To the reader: each result here is what a machine-learned model estimates the named functional would give, not a calculation or measurement. Some random noise has been added.

Checked the ML-HSE06 hybrid DFT binding energy for neutral pair from neutral constituents (positive means attraction) for Si substituting for Sn complexed with Bi substituting for Sn (SiSn–BiSn) in rutile O2Sn (P42/mnm, No. 136) and got about 0.3 eV.
In ML-r2SCAN meta-GGA, the interface segregation energy associated with S on the Si sublattice at the junction of Nb and Si (100) (remark: an idealized interface) is -2.09 eV.
Within ML-r2SCAN meta-GGA, the bulk-to-interface transfer energy (dopant energy at the best interface site minus that in the semiconductor) for Ga2O3 on Si (100) with the Cu interstitial at the interface (remark: an idealized interface; a learned potential made the glass) comes to about -0.4 eV.
In the case of the Te_Ge substitutional defect at the interface of Ge (110) with an overlayer of VGe2 (remark: an idealized interface), the segregation energy (negative when the best interface site is more stable than a site inside the semiconductor) from ML-r2SCAN meta-GGA is -2.7 eV.
The table lists the ML-HSE06 hybrid DFT binding energy (positive if they attract) (between neutral defects) for the Sn_{Si}–Zn_{Si} center in Si-I as 0.72 eV.
Turning to the Nb interstitial attached to a vacant site bordered by one C in substitutional positions in diamond cubic Si (#227), the ML-HSE06 hybrid DFT trap binding energy (last interstitial only, all species neutral, positive if trapped) amounts to 3.65 eV.
Evaluating the trapping energy (energy released when the neutral cluster binds one more neutral interstitial) for a single Ag interstitial attached to a monovacancy with three As substituted in its first shell in diamond-cubic Ge with ML-HSE06 hybrid DFT gives 3.72 eV.
The pairing energy (isolated neutral defects minus neutral pair, positive if bound) that ML-HSE06 hybrid DFT assigns to monolayer MoTe2 with Si substituting for Mo sitting right next to the Bi_Te substitutional defect is 0.7 eV.
For a single Ba atom replacing W adjacent to a vacancy on the S sublattice in monolayer WS2, ML-HSE06 hybrid DFT gives the defect-pair binding energy (all species neutral, positive for attraction) as about 3.5 eV.
Modelling a substitutional oxygen dopant next to a hafnium interstitial defect in silicon (Si) with ML-HSE06 hybrid DFT, one finds that the complex binding energy for neutral defects (positive means attraction) is 3.3 eV.
This section concerns O at an interstitial site sitting between the Ni3Ge (Cu3Au type) film and the Si (110) surface (remark: an idealized interface), whose segregation energy (minimum dopant energy over interface sites minus its energy within the semiconductor) in ML-r2SCAN meta-GGA is -0.8 eV.
For a system consisting of the Cl interstitial trapped by a vacancy decorated with four Se on adjacent substitutional sites in diamond-cubic Ge (Fd-3m), the ML-HSE06 hybrid DFT interstitial binding energy (relative to the existing neutral cluster and a distant neutral interstitial, positive if bound) is 1.5 eV.
